Surrogate-model predictions for real and hypothetical materials

Compound & Space group & Case & Functional & Formation energy E$_{f}$ [eV] \\
\hline
iron mononitride & F$\bar{4}$3m & neutral N vacancy defect, N-rich & ML-r2SCAN meta-GGA & 1.81 \\
CsWN2 & Pbcm & neutral N vacancy, N-rich & ML-r2SCAN meta-GGA & 3.04 \\
Ca$_{2}$NiP & Amm2 & neutral Ni vacancy defect, Ni-rich & ML-r2SCAN meta-GGA & 0.43 \\
In$_{2}$GeS & I$\bar{4}$2d & neutral S vacancy defect, S-rich & ML-r2SCAN+rVV10 & 2.89 \\